| compound | theory | remark | unrelaxed interfacial separation energy per unit area [J m⁻²] |
|---|---|---|---|
| film of AlIr on amorphous SiO2 | ML-r2SCAN meta-GGA | a learned potential made the glass | 1.03 |
| CaZr on amorphous HfO2 | ML-r2SCAN meta-GGA | a learned potential made the glass | 3.03 |